Approximate values from a learned model:

HgCd2Te3 (space group P3m1); ML-r2SCAN meta-GGA (remark: without LO-TO splitting); highest phonon wavenumber at q = 0 (without LO–TO splitting) 151 1/cm
Ca2MgInO6 (space group P21/c); ML-r2SCAN meta-GGA (remark: without LO-TO splitting); highest phonon wavenumber at q = 0 (without LO–TO splitting) 682 1/cm
MgWO4 (space group I41/a); ML-r2SCAN meta-GGA (remark: without LO-TO splitting); highest phonon wavenumber at q = 0 (without LO–TO splitting) 934 1/cm
NbS4 (space group P4/ncc); ML-r2SCAN+rVV10 (remark: without LO-TO splitting); highest phonon wavenumber at q = 0 (without LO–TO splitting) 517 1/cm
cadmium silicon phosphide (space group I-42d); ML-r2SCAN meta-GGA (remark: without LO-TO splitting); highest phonon wavenumber at q = 0 (without LO–TO splitting) 482 1/cm
NbP4O12 (space group C2/c); ML-r2SCAN meta-GGA (remark: without LO-TO splitting); highest phonon wavenumber at q = 0 (without LO–TO splitting) 1357 1/cm
CrTiV2O6 (space group Aea2); ML-r2SCAN+U (remark: without LO-TO splitting); highest phonon wavenumber at q = 0 (without LO–TO splitting) 693 1/cm
MgNiInO4 (space group P4122); ML-r2SCAN+U (remark: without LO-TO splitting); highest phonon wavenumber at q = 0 (without LO–TO splitting) 659 1/cm
LiVO(NbO4) (space group Pnma); ML-r2SCAN+U (remark: without LO-TO splitting); highest phonon wavenumber at q = 0 (without LO–TO splitting) 991 1/cm
K4ReO5 (space group I4); ML-r2SCAN meta-GGA (remark: without LO-TO splitting); highest phonon wavenumber at q = 0 (without LO–TO splitting) 793 1/cm
TlPbLaSi3O9 (space group C2/c); ML-r2SCANh (remark: without LO-TO splitting); highest phonon wavenumber at q = 0 (without LO–TO splitting) 1103 1/cm
CaHgTe2 (space group Pmn21); ML-r2SCAN+rVV10 (remark: without LO-TO splitting); highest phonon wavenumber at q = 0 (without LO–TO splitting) 202 1/cm
sodium triniobate (space group P21/c); ML-r2SCAN meta-GGA (remark: without LO-TO splitting); highest phonon wavenumber at q = 0 (without LO–TO splitting) 933 1/cm
KNaS2O7 (space group P-1); ML-r2SCAN0 (remark: without LO-TO splitting); highest phonon wavenumber at q = 0 (without LO–TO splitting) 1349 1/cm
Ba4Ca3ZnO8 (space group R-3m); ML-r2SCAN+U (remark: without LO-TO splitting); highest phonon wavenumber at q = 0 (without LO–TO splitting) 499 1/cm
BaSn(VO4)2 (space group C2/m); ML-r2SCAN meta-GGA (remark: without LO-TO splitting); highest phonon wavenumber at q = 0 (without LO–TO splitting) 969 1/cm
Sr3LaScO6 (space group R-3c); ML-r2SCAN meta-GGA (remark: without LO-TO splitting); highest phonon wavenumber at q = 0 (without LO–TO splitting) 585 1/cm
Cs2CdH4 (space group Pnma); ML-r2SCAN meta-GGA (remark: without LO-TO splitting); highest phonon wavenumber at q = 0 (without LO–TO splitting) 1500 1/cm
ZrTi6SiO16 (space group R3m); ML-r2SCAN meta-GGA (remark: without LO-TO splitting); highest phonon wavenumber at q = 0 (without LO–TO splitting) 921 1/cm
palladium(II) fluoride (space group P21/c); ML-r2SCAN+rVV10 (remark: without LO-TO splitting); highest phonon wavenumber at q = 0 (without LO–TO splitting) 503 1/cm
BaBeAs2S11 (space group P21/c); ML-r2SCAN+rVV10 (remark: without LO-TO splitting); highest phonon wavenumber at q = 0 (without LO–TO splitting) 593 1/cm
Sb2Te2S (space group R-3m); ML-HSE06+D3 (remark: without LO-TO splitting); highest phonon wavenumber at q = 0 (without LO–TO splitting) 224 1/cm
CaBi2O6 (space group P-31m); ML-PBEsol+U (remark: without LO-TO splitting); highest phonon wavenumber at q = 0 (without LO–TO splitting) 572 1/cm
SrAg2 (space group Imma); ML-r2SCAN meta-GGA (remark: without LO-TO splitting); highest phonon wavenumber at q = 0 (without LO–TO splitting) 140 1/cm